Machine-learning estimates, not calculations

wurtzite gallium(III) nitride in P6_3mc, hexagonal, defect pair of a Mo-on-Ga substitution and the Na interstitial by surrogate DFT-HSE06 → Eb (Fermi energy at the conduction band edge, > 0 is attractive) 0.4 eV
orthorhombic yttrium trifluoride in Pnma, orthorhombic, Cu_i migration, 1+ charge state by ML-DFT-r2SCAN → migration barrier 1.08 eV
HfO2 in Pca21, P on Hf's site next to P on O's site by ML-estimated DFT-HSE06 → Eb (P_Hf (q = +1) + P_O (q = +1) → (P_Hf-P_O) (q = +2), > 0 is attractive) 1.9 eV
BN in F-43m, Hf on B's site next to interstitial Co by ML-DFT-HSE06 (remark: shallow levels aren't counted) → trap level Et − Ev (+2/+1) 3.35 eV